Estimates from a network trained on simulations for known or invented materials (not calculations):

ML-DFT-r2SCAN run on NaInTi(PO4)2(SO4) (space group Cc) finished: r2SCAN electronic dielectric constant = 3.0
ML-r2SCAN+rVV10 run on C24H20CdS10O6 (space group P-1) finished: hole effective mass mh* = 9 mₑ
ML-DFT-HSE06 run on Na3Cu4S4 (space group Pbam) finished: predicted electronic band gap = 0.0 eV
ML-r2SCAN+rVV10 run on Pt1 Se4 Y2 (space group P2/c, no. 13) finished: formation energy per atom = -1.6 eV/atom
ML-HSE06 + spin-orbit coupling run on AlAs0.4375Sb0.5625/In0.625Al0.375As on In0.875Al0.125As(001) (remark: this method failed a lab check) finished: conduction-band edge of In₀.₆₂₅Al₀.₃₇₅As above that of AlAs₀.₄₃₇₅Sb₀.₅₆₂₅ = -0.6 eV
ML-r2SCAN with HSE06 band edges run on Ca9Li2Zn4O14 (space group C2/m), Li vacancy, in the growth that favours it most (remark: further charges may be stable) finished: E_form (EF at midgap) = 0.2 eV
ML-DFT-r2SCAN run on Ca1 Ni1 Pt3 Y3 (space group P6/mmm, no. 191) finished: predicted electronic band gap = 0.0 eV
an ML model of a learned potential run on amorphous Ge28As12Se60 finished: density = 4.2 g/cc
ML-r2SCAN+rVV10 run on rhombohedral RbNdS₂(101̄1)/trigonal Ag₂BaS₂(0001) junction (remark: this method failed a lab check) finished: work of interfacial separation = 0.7 J m⁻²
ML-r2SCAN+rVV10 run on Bi(0001)–ML α-In₂Se₃ (octahedral In down) interface finished: rigid work of separation = 0.3 J m⁻²
ML-DFT-r2SCAN run on Cu1 In1 Se2 (space group I4̄2d, no. 122), neutral indium monovacancy, In-rich finished: energy of formation = 2.6 eV
ML-r2SCAN+rVV10 run on RuAl(110)–Sr-terminated SrHfO₃(101) interface (remark: this method failed a lab check) finished: work of separation (WoS) = 1.1 J m⁻²
ML-GW (G₀W₀@r2SCAN) run on Cd1 Se2 Zn1 (space group P4̄m2, no. 115) finished: predicted electronic band gap = 2.1 eV
ML-r2SCAN+U run on F48 Fe8 Pb1 Sn7 (space group Pm, no. 6) finished: hole effective mass mh* = 26 mₑ
ML-r2SCAN+rVV10 run on Fe(110)–N-terminated MoN(112̄0) interface (remark: this method failed a lab check) finished: work of separation (WoS) = 3.0 J m⁻²
ML-r2SCAN+rVV10 run on 2L-CsHg₅Br₁₁ (remark: this method failed a lab check) finished: interlayer separation energy = 0.31 J m⁻²
ML-DFT-r2SCAN run on PbHfO3 (space group Pnma), (100) surface, from the bulk band edges finished: ionization energy = 5.7 eV
ML-RPBE run on (113̄)-oriented Ge2 Re1 surface (space group C2/m, no. 12) finished: RPBE adsorption energy of OH = -0.2 eV
ML-DFT-r2SCAN run on Hf (space group P6₃/mmc, no. 194), dilute S solute finished: heat of solution ΔH_sol from the pure element = -0.5 eV
an ML model of a dielectric-dependent hybrid + spin-orbit coupling run on LaGaO3/LaGa0.5Sc0.5O3 on LaInO3(001) (remark: this method failed a lab check) finished: valence-band edge of LaGaO₃ above that of LaGa₀.₅Sc₀.₅O₃ = 0.1 eV
ML-r2SCAN+rVV10 run on glassy Te-As-S (20 at.% As and 12 at.% S, balance Te) (remark: a learned potential made the glass) finished: energy of formation = 0.1 eV/atom
ML-r2SCAN+rVV10 run on (101̄7)-oriented As2 S1 Sn2 surface (space group R3̄m, no. 166) finished: surface energy σ = 0.4 J m⁻²
ML-r2SCAN+rVV10 run on Mo1 N2 Se2 W1 (space group P6̄m2, no. 187) finished: bulk modulus B0 = 85 GPa
ML-DFT-r2SCAN run on kesterite Ag₂CdSnS₄, neutral silver monovacancy, Ag-rich finished: energy of formation = 1.0 eV